Estimated by a model fitted to DFT

estimated r2SCAN+rVV10 gives a film of cubic LaRh2 (100) on tetragonal yttrium disilicide (001) a work of separation of 4.02 J/m².
estimated r2SCAN+rVV10 gives a film of orthorhombic iron monoboride (210) on tetragonal lanthanum oxyfluoride (001) (remark: this method failed a lab check: work of separation) a work of separation of 1.04 J/m².
estimated r2SCAN+rVV10 gives a film of orthorhombic Li2PdO2 (001) on trigonal BaMg2P2 (0001) a work of separation of 1.3 J/m².
estimated r2SCAN+rVV10 predicts that a film of hexagonal ruthenium (10-11) on hexagonal magnesium (0001) has a work of separation of 3.14 J/m².
estimated r2SCAN+rVV10 predicts that Fm-3m CoSi2(110) on Fm-3m HfC(100) has a work of separation of 2.38 J/m².
estimated r2SCAN+rVV10 predicts that a film of grossite calcium dialuminate (100) on monoclinic lanthanum disilicate (001) has a work of separation of 1.66 J/m².
estimated r2SCAN+rVV10 predicts that R-3m Ti5Al2C3(0001) on P63mc CdS(10-10) (remark: this method failed a lab check: work of separation) has a work of separation of 2.48 J/m².
estimated r2SCAN+rVV10 predicts that P42/mnm RuO2(101) on Fm-3m Cu(100) has a work of separation of 1.93 J/m².
estimated r2SCAN+rVV10 gives a film of cubic dititanium carbide (110) on Mn5Si3-type Y5Si3 (10-10) a work of separation of 3.59 J/m².
estimated r2SCAN+rVV10 predicts that a film of oP10-CrB4 (101) on zinc-blende beryllium telluride (100) (remark: this method failed a lab check: work of separation) has a work of separation of 1.57 J/m².
estimated r2SCAN+rVV10 gives a film of rock-salt neodymium nitride (100) on cubic copper niobium selenide (100) a work of separation of 1.22 J/m².
estimated r2SCAN+rVV10 gives a film of rhombohedral MgB9N (0001) on α-AlAsO4 (0001) a work of separation of 1.76 J/m².
estimated r2SCAN+rVV10 predicts that Pm-3n Nb3Au(110) on Fm-3m Pt(100) has a work of separation of 6.03 J/m².
estimated r2SCAN+rVV10 predicts that a film of L12 NbIr3 (111) on anti-ThCr2Si2-type Gd2BiO2 (001) has a work of separation of 3.41 J/m².
estimated r2SCAN+rVV10 predicts that bismuth (0001) on top of PtCoO2 (11−20) (delafossite structure) (remark: this method has passed no lab check, and failed one on pairs that react) has a work of separation of 1.2 J/m².
estimated r2SCAN+rVV10 predicts that a film of CsCl-type SmRh (111) on trigonal silica (01-11) (remark: this method failed a lab check: work of separation) has a work of separation of 2.51 J/m².